Machine-learning estimates for real and hypothetical materials.

Formula & Symmetry & Functional & Estimated E$_{gap}$ [eV] \\
\hline
rhombohedral calcium indium telluride Ca$_{2}$In$_{2}$Te$_{3}$ & R$\bar{3}$m & ML-HSE06 & 0.86 \\
monoclinic Ac$_{3}$Nb$_{8}$O$_{24}$Ta$_{4}$Y & Cm & ML-G0W0 with spin-orbit coupling & 1.66 \\
monoclinic BH$_{7}$C$_{19}$IO$_{5}$F$_{7}$ & C2/c & ML-HSE06 & 3.25 \\
orthorhombic magnesium nickel bismuth oxide Mg$_{3}$NiBi$_{8}$O$_{20}$ & P2$_{1}$2$_{1}$2$_{1}$ & ML-HSE06 & 1.58 \\
triclinic barium scandium beryllium nitride Ba$_{6}$Sc$_{8}$Be$_{9}$N$_{18}$ & P$\bar{1}$ & ML-HSE06 & 2.32 \\
Ba2MgH2S2 & I4/mmm & ML-HSE06 & 3.32 \\
triclinic Br$_{2}$C$_{10}$I$_{7}$NO$_{3}$S & P$\bar{1}$ & ML-HSE06 & 2.45 \\
orthorhombic Ga$_{2}$H$_{9}$C$_{2}$N$_{7}$ & Ibam & ML-HSE06 & 5.09 \\